Estimated by a model fitted to DFT

| crystal | method | remark | result |
|---|---|---|---|
| P63/mmc Ru(0001) on P4/mcc TaTe4(100) | ML-r2SCAN+rVV10 | - | work of interfacial separation 1.59 J/m² |
| hexagonal Mg(10-10) on hexagonal Hf5Ge3(0001) | ML-r2SCAN+rVV10 | - | work of interfacial separation 2.14 J/m² |
| P63/mmc NiSb(10-10) on P4/mbm Nb3B2(100) | ML-r2SCAN+rVV10 | - | work of interfacial separation 2.71 J/m² |
| cubic Mo(110) on rhombohedral Sb(01-15) | ML-r2SCAN+rVV10 | - | work of interfacial separation 2.47 J/m² |
| cubic Fe(110) on rhombohedral KHoS2(10-14) | ML-r2SCAN+rVV10 | this method failed a lab check: work of separation | work of interfacial separation 1.52 J/m² |
| Ni(001) on Nb2C(0001) (anti-CdI2 structure) | ML-r2SCAN+rVV10 | this method has passed no lab check, and failed one on pairs that react | work of separation (WoS) 5.35 J/m² |
| cubic CoAl(110) on cubic K(110) | ML-r2SCAN+rVV10 | - | work of interfacial separation 1.06 J/m² |
| cubic ZrOS(110) on tetragonal HgCdTe2(100) [zincblende (110)] | ML-r2SCAN+rVV10 | - | work of interfacial separation 0.42 J/m² |
| orthorhombic Ca2Al2O5(110) on cubic KF(100) | ML-r2SCAN+rVV10 | - | work of interfacial separation 0.86 J/m² |
| hexagonal PbI2(0001) on cubic C(111) | ML-r2SCAN+rVV10 | - | work of interfacial separation 0.54 J/m² |
| cubic ZnTe(110) on tetragonal Li2CN2(101) | ML-r2SCAN+rVV10 | - | work of interfacial separation 0.26 J/m² |
| orthorhombic PtGe2(101) on cubic RbF(100) | ML-r2SCAN+rVV10 | this method failed a lab check: work of separation | work of interfacial separation 0.45 J/m² |
| tetragonal Mo2N(100) on tetragonal CuAu(110) | ML-r2SCAN+rVV10 | - | work of interfacial separation 2.88 J/m² |
| Pm-3m SmRh(110) on P-62m TaN(10-11) | ML-r2SCAN+rVV10 | - | work of interfacial separation 3.04 J/m² |
| Sc(0001)/Nb2O5(110) interface | ML-r2SCAN+rVV10 | this method failed a lab check: a work of adhesion's change between two substrates | work of separation (WoS) 3.75 J/m² |
| P-6m2 WC(10-10) on C2/m Ga4GeO8(001) | ML-r2SCAN+rVV10 | this method failed a lab check: work of separation | work of interfacial separation 1.34 J/m² |